# A fitted model's guesses for known or invented materials (not calculations)

[ML-r2SCAN+rVV10 with HSE06 band edges] FePt(101) (P4/mmm)/ScAlO3(100) (Pnma) stack (remark: this method failed a lab check): barrier height ΦBn = 2.64 eV